Machine-learning estimates, not calculations

1. film of CoSi(110) on Mo(110): estimated r2SCAN+rVV10 W$_{sep}$ 4.49 J m⁻²
2. film of Sr$_3$Sn$_2$O$_7$(100) on Sr$_3$P$_4$(110): estimated r2SCAN+rVV10 W$_{sep}$ 0.81 J m⁻²
3. film of TiTc(100) on PtIn$_2$(110): estimated r2SCAN+rVV10 W$_{sep}$ 2.91 J m⁻²
4. film of Cu(100) on NiB(111): estimated r2SCAN+rVV10 W$_{sep}$ 3.47 J m⁻²
5. film of TaO$_2$(100) on YSi(111): estimated r2SCAN+rVV10 W$_{sep}$ 1.72 J m⁻²
6. film of TiSi$_2$(010) [Fddd] on TaP(001): estimated r2SCAN+rVV10 W$_{sep}$ 4.12 J m⁻²
7. film of SrMoO$_4$(001) on ZrS$_3$(001): estimated r2SCAN+rVV10 W$_{sep}$ 0.26 J m⁻²
8. film of Re(10$\bar{1}$0) on NbB$_2$(0001): estimated r2SCAN+rVV10 W$_{sep}$ 6.02 J m⁻²